## YBiO₃ (C2/c)
ML-HSE06 results
clamped-ion dielectric permittivity ε(∞): 4.18

## BaNb₂O₆ (Pnma)
ML-r²SCAN results
clamped-ion dielectric permittivity ε(∞): 4.78

## NdNiB5O10 (P3)
ML-HSE06 results
clamped-ion dielectric permittivity ε(∞): 3.22

## AgAuS₂ (R3̄m)
ML-r²SCAN results
r2SCAN electronic dielectric constant: 13.1

## ScTa₃Ga₂O₁₂ (Pmn2₁)
ML-r²SCAN results
clamped-ion dielectric permittivity ε(∞): 4.83

## Ac₄S₄Se₃ (Amm2)
ML-r²SCAN results
r2SCAN electronic dielectric constant: 6.26

## Ca₃MgBeZn₃Se₈ (R3)
ML-r2SCANh results
clamped-ion dielectric permittivity ε(∞): 5.01

## Sr₆SnO₈ (Fm3̄m)
ML-HSE06 results
clamped-ion dielectric permittivity ε(∞): 3.19

## Li₂MgMoS₄ (I4̄2m)
ML-r²SCAN results
r2SCAN electronic dielectric constant: 5.63

## BiGaSeO₆ (P1̄)
ML-r²SCAN results
clamped-ion dielectric permittivity ε(∞): 4.81

## MnTe₆O₁₃ (R3̄)
ML-HSE06 results
clamped-ion dielectric permittivity ε(∞): 4.47

## CdTe (P6₃/mmc)
ML-HSEsol results
clamped-ion dielectric permittivity ε(∞): 10.6